Approximate values: calculated results with some random noise added.

The approximate r2SCAN+rVV10 with HSE06 band edges value of the conduction band step from PdSe2 to HfSSe for 1L-HfSSe/1L-PdSe2 is -1.5 eV.
Note on 1L-ZrSSe/1L-In2Se3-up: conduction band step from In2Se3-up to ZrSSe with approximate r2SCAN+rVV10 with HSE06 band edges is about 0.15 eV.
For the conduction band step from PtSeTe to MoSTe of 1L-MoSTe/1L-PtSeTe, approximate r2SCAN+rVV10 with HSE06 band edges yields 0.20 eV.
The approximate r2SCAN+rVV10 with HSE06 band edges conduction band step from Mo0.5W0.5Se2 to ZrS2 for 1L-ZrS2/1L-Mo0.5W0.5Se2 is -0.87 eV.
With exchange and correlation described by approximate r2SCAN+rVV10 with HSE06 band edges, the conduction band step from WSe2 to PdS2 for 1L-PdS2/1L-WSe2 is -0.48 eV.
Going by approximate r2SCAN+rVV10 with HSE06 band edges, the conduction band step from PtTeS to ZrSeS for ZrSeS on PtTeS should be 0.79 eV.
For a system consisting of 1L-Mo0.5W0.5S2/1L-HfSSe, the approximate r2SCAN+rVV10 with HSE06 band edges conduction band step from HfSSe to Mo0.5W0.5S2 is 0.8 eV.
The approximate r2SCAN+rVV10 with HSE06 band edges conduction band step from Sb2Te3 to GaSe for 1L-GaSe/1L-Sb2Te3 is 1.4 eV.
Modelling 1L-ScOBr/1L-MgBr2 with approximate r2SCAN+rVV10 with HSE06 band edges, one finds that the conduction band step from MgBr2 to ScOBr is -1.66 eV.
With the approximate r2SCAN+rVV10 with HSE06 band edges functional, the conduction band step from antimonene to WSe2 for 1L-WSe2/1L-antimonene works out to -0.26 eV.
